# Approximate values from a learned model for possibly hypothetical materials (not calculations)

formula; space group; system; theory; remark; result
HfINa2Se2; P-3m1; -; ML-r2SCAN+rVV10; -; shear modulus of elasticity 25 GPa
amorphous 78.8ZrO2–17Nb2O5–4.2Ta2O5 (mol%); -; -; ML-r2SCAN+rVV10; a learned potential made the glass; Young modulus 119 GPa
iron metagermanate; R-3; -; ML-r2SCAN; -; r2SCAN electronic dielectric constant 4.6
N3Sc2Y; P-3m1; substitutional tantalum on the scandium site; ML-r2SCAN with HSE06 band edges; further charges may be stable; (1+/0) level relative to the valence band maximum 1.0 eV
(0001) Au3Cu2Ga6Ta4Y15 surface; P-6; -; ML-r2SCAN; -; E_vac − EF 3.0 eV
Ga2In7N10Ti4Zn14; P3m1; -; ML-r2SCAN; -; plasma frequency 4.0 eV
WNb in contact with a-HfSiO4; -; -; ML-r2SCAN; a learned potential made the glass; work per unit area to separate the interface without relaxation 2.0 J m-2
amorphous Ge23Sb26Se10Sn41; -; -; ML-r2SCAN+rVV10; a learned potential made the glass; mass density (ρ) 5.9 g/cm³